Calculated results with some random noise added

formula & system & method & remark & E_B (neutral) [eV] \\
\hline
monoclinic HfO2 & one Ca atom in place of a host Hf atom and substitutional Ba on the Hf site side by side & approximate HSE06 & the host may rearrange around Ba_Hf–Ca_Hf(0); the host may rearrange around Ba_Hf(0); the host may rearrange around Ca_Hf(0) & 1.12 \\